The following values are all machine-learning estimates of the named functional's results, rather than calculations or measurements. Some random noise has been added.

Within estimated HSE06, the neutral binding energy (referenced to the two isolated neutral defects, positive if pairing is favoured) for Ru substituting for W paired with substitutional H on the Se site at nearest-neighbour distance in monolayer WSe2 comes to 1.45 eV.
This section concerns a single P atom replacing Zr directly beside interstitial Na in ZrSiO4, whose binding energy (separated minus paired, all defects neutral) in estimated HSE06 is about 3.0 eV.
According to estimated HSE06, the pair binding energy (energy of the isolated neutral defects minus that of the neutral pair) for N at a site normally held by O next to a vacant Ce site in CeO2 equals about -0.41 eV.
For a system consisting of SiC (P63mc) containing the N_i defect and substitutional Pd on the Si site as nearest neighbours, the estimated HSE06 pairing energy (isolated neutral defects minus neutral pair, positive if bound) is 2.01 eV.
Q: What is the estimated HSE06 pairwise binding energy for the Sn_La substitutional defect as a nearest neighbour of a vacant La site in La2O3 (remark: all defects neutral)? A: 3.6 eV.
Question: For the nearest-neighbour pair of a vacancy on the Hf sublattice and Be substituting for Hf in monoclinic HfO2 (remark: all defects neutral), what is the defect-defect binding energy in estimated HSE06? Answer: about 0.3 eV.
The estimated HSE06 data give the neutral-pair binding energy (positive when the pair is more stable than its separate neutral parts) for an interstitial H atom immediately neighbouring the Al_Y substitutional defect in bixbyite Y2O3 as about 1.75 eV.
Within the estimated HSE06 approximation, the pairing energy (isolated neutral defects minus neutral pair, positive if bound) for substitutional Cd on the Si site and the Nb interstitial on neighbouring sites in α-quartz SiO2 takes the value 10.1 eV.
Question: For one Pt atom in an interstitial position paired with substitutional Sb on the Ti site at nearest-neighbour distance in tetragonal SrTiO3, what is the binding energy (cost of moving the two defects far apart, all species neutral) in estimated HSE06? Answer: 0.0 eV.
We report the estimated HSE06 neutral complex binding energy for substitutional vanadium on the Zn site and Cl at an interstitial site on neighbouring sites in ZnTe (F-43m) as 3.1 eV.
In estimated HSE06, the pair stabilization energy (energy saved by combining two neutral defects into a neutral complex) associated with Nb on the Al sublattice as a nearest neighbour of the W interstitial in wurtzite AlN is about 1.0 eV.
For a system consisting of the 1NN complex of one Hf atom in an interstitial position with the Al interstitial in zinc-blende GaP (remark: all defects neutral), the estimated HSE06 binding energy is 0.6 eV.
Our estimated HSE06 estimate of the association energy (energy released on pairing, with all species neutral) for Cu2O (Pn-3m) containing interstitial Pd and one La atom in place of a host Cu atom as nearest neighbours is 1.3 eV.
The short answer is that the estimated HSE06 neutral-state binding energy for As occupying one Si site and an extra Ti atom between lattice sites side by side in zircon, ZrSiO4 is about 1.7 eV.
Method: estimated HSE06; property: defect binding energy (pair and separate parts all uncharged, positive means bound); structure: the W interstitial with an extra O atom between lattice sites as its nearest neighbour in Ga2O3; value: 4.6 eV.
